Estimates, from a fitted model

# ML-estimated band gap [eV]; ML-estimated formation enthalpy [eV/atom]; ML-estimated static permittivity; ML-estimated volume per atom [Å³]; ML-estimated shear modulus [GPa]
P21 Li0.6Ag0.4FeP2O7 is 2.39 -2.23 9.4 11.95 42.7
Hf0.97Sn0.03O2 is 5.78 -3.85 18.5 11.43 104
C2/c Ba9Hf3Ge2Se19 is 1.67 -1.79 15.5 29.6 20.5
Ca(YO2)2 is 5.65 -3.74 19.0 13.82 68
CrGeAsO6 is 3.18 -1.87 11.3 9.93 104
Rb2TiCu2Se4 is 1.80 -1.05 9.5 25.6 17.2
Bi0.98In0.02RuS is 0.47 -0.31 38.2 19.45 65
Sn0.5Ca0.5Se is 1.07 -1.31 33.8 26.8 25.3
Na0.8Ag0.2SnP is 1.10 -0.36 18.4 24.4 20.0
Bi2Te2.23O0.77 is 0.28 -0.42 140 29.2 18.9
Bi2ClLa2O9 is 3.36 -2.01 23.3 15.68 31.7
Ga0.3Bi1.7Se3 is 0.63 -0.37 70 27.6 18.3
Au5S5F is 1.40 -0.13 12.9 20.7 12.7
P63mc Cd0.9894Bi0.0222S0.6919Se0.2965 is 2.07 -0.74 9.5 26.0 16.8
Pnma RbTmTe2O6 is 3.66 -2.05 11.4 17.63 20.9
Ga1.84Fe0.16O3 is 3.92 -2.18 12.9 10.59 78
SrMn0.17P0.83O3 is 4.37 -3.10 8.9 13.58 41.9
LaBrPbO2 is 3.50 -2.49 21.0 20.9 24.2
Cu0.31Li0.69GaO2 is 3.04 -2.09 10.5 10.13 59
Na0.38K0.62AsSe2 is 1.90 -0.64 12.7 28.4 9.5
Pnma BiCl0.54SBr0.46 is 1.85 -0.65 43.4 25.9 14.1
Ba0.5Ca0.5Se is 3.58 -2.31 11.0 30.9 27.3
Cd2NI is 2.06 -0.18 12.7 23.0 21.4
I-4 Ag0.12Na1.88CdSnS4 is 2.54 -0.89 8.8 25.8 10.0